None of the values below was calculated or measured; each is a machine-learned estimate of what the named method would yield. Some random noise has been added.

Result for Bi(0001)/B-terminated HfB2(0001) with 11.8 atoms/nm² of B between film and substrate (remark: not checked against measurements), ML-estimated DFT-r2SCAN level, work of separation after relaxation: 0.21 J/m2.
For reference, the ML-estimated DFT-r2SCAN interfacial segregation energy for a single Co interstitial sitting between the TaSi2 (CrSi2 type) film and the Ge(111) surface (remark: an idealized interface) is -2.8 eV.
The entry for an arsenic vacancy neighboring an interstitial chromium atom (V$_{As}$–Cr$_{i}$) in cubic BAs records the ML-estimated DFT-HSE06 pair binding energy (energy released on pairing) for neutral pair from neutral constituents as 3.5 eV.
For one Pd atom in an interstitial position at the interface of Pt on SiGe(110) (remark: an idealized interface), the ML-estimated DFT-r2SCAN dopant segregation energy is -2.2 eV.
In this work, the dopant segregation energy (best interface site relative to the semiconductor interior, negative if the interface is preferred) for Sc at an interstitial site at the Hf3Si2/Ge(111) interface (remark: an idealized interface) at the ML-estimated DFT-r2SCAN level is -2.73 eV.
For O on Ge's site next to Sc on Ge's site in zinc-blende SiGe (F-43m, an ordered alloy), the binding energy (positive if they attract) (between neutral defects) at the ML-estimated DFT-HSE06 level of theory is about 2.81 eV.
Within ML-estimated DFT-HSE06, the pair binding energy (neutral pair from neutral constituents, positive means attraction) for Au on Zr's site next to Sb on Si's site in ZrSiO4 (I41/amd) comes to 5.05 eV.
For the best-site segregation energy (interface minus semiconductor interior) for an extra Fe atom between lattice sites at the interface of SiGe(100) with an overlayer of NiGa (remark: an idealized interface), the ML-estimated DFT-r2SCAN value is -2.4 eV.
If you need the E_b (energy cost of separating the pair) for neutral defects for La on Al's site next to Ti on Al's site in theta-Al2O3 (C2/m), ML-estimated DFT-HSE06 gives about 0.2 eV.
